Learned estimates of DFT results for real and hypothetical materials (not calculations).

1. trigonal BaCd2P2 (space group P-3m1): ML-DFT-r2SCAN vibrational free energy at 100 K 21.4 meV per atom
2. tetragonal LiPb2Br5 (space group I4/mcm): ML-r²SCAN+rVV10 vibrational free energy at 100 K 7.4 meV per atom
3. monoclinic HgMgS2 (space group P21/m): ML-r²SCAN+rVV10 vibrational free energy at 100 K 29.4 meV per atom
4. trigonal Fe2BiTe2 (space group P-31m): ML-r²SCAN+rVV10 vibrational free energy at 100 K 15.0 meV per atom
5. monoclinic MgH2P2O7 (space group C2/c): ML-DFT-r2SCAN vibrational free energy at 100 K 132.3 meV per atom
6. rhombohedral FrSbF6 (space group R-3): ML-DFT-r2SCAN vibrational free energy at 100 K 42.7 meV per atom
7. orthorhombic Mn2HfOS3 (space group Immm): ML-DFT-r2SCAN vibrational free energy at 100 K 37.1 meV per atom
8. Rb2Te2 (space group P63/mmc): ML-r²SCAN+rVV10 vibrational free energy at 100 K -1.0 meV per atom
9. triclinic Ba2Zn7F18 (space group P-1): ML-r²SCAN+U vibrational free energy at 100 K 42.3 meV per atom
10. rhombohedral NaSb3(AsO4)6 (space group R3): ML-DFT-r2SCAN vibrational free energy at 100 K 76.5 meV per atom
11. BeCl2 (space group Ibam): ML-r²SCAN+rVV10 vibrational free energy at 100 K 51.3 meV per atom
12. triclinic YMn2FeS4O18 (space group P-1): ML-r²SCAN+U vibrational free energy at 100 K 89.2 meV per atom